Calculated results with some random noise added

Within approximate HSE06, Nb occupying one Hf site and one H atom in an interstitial position side by side in m-HfO2 is found to have a charge-conserving binding energy for Nb_Hf(-1) + H_i(-1) → Nb_Hf–H_i(-2) of -0.26 eV.